A fitted model's guesses:

When monoclinic yttrium tantalate (YTaO4) in C2/c, no. 15 is calculated with ML-GW (G0W0 from r2SCAN), the estimated energy gap is 6.4 eV. We ran ML-r2SCAN+rVV10 with HSE06 band edges on P63mc GaN(10-10) on Pm-3m BaSnO3(110) and found that its ΔEv (GaN relative to BaSnO3) is 1.6 eV. When Sn migration by the vacancy mechanism in SnNb2O6 in C2/c (charge: 2, path: the easiest) is calculated with ML-HSE06 on a learned potential's paths, the migration energy is 1.3 eV. We ran ML-r2SCAN with HSE06 band edges on Cr on Si(001), with segregated P (remark: this method failed a lab check) and found that its Schottky barrier to the conduction band is 0.5 eV. We ran ML-r²SCAN on cubic ZrW31(111) in Fm-3m, no. 225 and found that its workfunction is 4.2 eV. When monoclinic ordered AgInTe1.5Se0.5 in C2, no. 5 is calculated with ML-r2SCAN+rVV10, the hole effective mass is 0.4 m₀. We ran ML-r2SCAN+rVV10 on amorphous magnesium titanium boron oxynitride (Mg0.47Ti0.33B0.2O0.776N0.436) (remark: a learned potential made the glass) and found that its gravimetric density is 3.2 g/cc. When a neutral C vacancy in Hf2CP in R-3m (C-rich) is calculated with ML-r²SCAN, the E_f is 2.7 eV. We ran ML-r2SCAN+rVV10 with HSE06 band edges on Gd2O3(110) [Ia-3] deposited on GaAs(110) [F-43m] (remark: 4f levels left out) and found that its ΔEv (Gd2O3 relative to GaAs) is -3.0 eV. When the (116) surface of LaAsO4 in I41/amd is calculated with ML-r²SCAN, the surface formation energy is 0.7 J/m^2. We ran ML-r2SCAN+rVV10 on 1L antimonene supported on Ti(11-20) and found that its rigid work of separation is 5.6 J/m^2. When a single tin impurity atom in aluminum (Al) is calculated with ML-r²SCAN, the solution energy referenced to the solute's elemental chemical potential is 1.1 eV.